Approximate values from a learned model for materials that may not exist (not first-principles results).

Q: What does ML-r2SCAN meta-GGA give for Mg4Al3Ru(HPO4)4(PO4)4·8H2O in P1, triclinic?
A: The hole mass is 31.6 m_e.

Q: What does ML-r2SCAN meta-GGA give for PbRuF6 in P-1?
A: The hole mass is 9.3 m_e.

Task: estimate the ML-r2SCAN+U result for scandium metaphosphate in Cc, monoclinic.
Answer: hole mass 8.6 m_e

Q: What does ML-r2SCAN+rVV10 give for C26H20Br2O2S4 in P-1, triclinic?
A: The hole mass is 5.2 m_e.

Task: estimate the ML-r2SCAN meta-GGA result for Dy2SiO4Te in Cmmm.
Answer: hole mass 0.64 m_e

Q: What does ML-r2SCAN meta-GGA give for CsRb2ZnF5 in P4/mbm, tetragonal?
A: The hole mass is 3.6 m_e.

Task: estimate the ML-r2SCAN+U result for Ba2MnNi2O8 in P312, trigonal.
Answer: hole mass 5.2 m_e

Q: What does ML-r2SCAN+rVV10 give for BaSrGeS4 in P2_1/m, monoclinic?
A: The hole mass is 0.88 m_e.

Q: What does ML-r2SCAN meta-GGA give for LaSmBi6W4O24 in I4/mmm, tetragonal?
A: The hole mass is 2.18 m_e.

Q: What does ML-r2SCAN meta-GGA give for Ba3CeRu2O9 in P6_3/mmc, hexagonal?
A: The hole mass is 5.2 m_e.

Task: estimate the ML-r2SCAN meta-GGA result for KGe3TaO9 in P-6c2.
Answer: hole mass 4.1 m_e

Q: What does ML-r2SCAN+rVV10 give for C17H10Cl2O4Se in P-1, triclinic?
A: The hole mass is 7.4 m_e.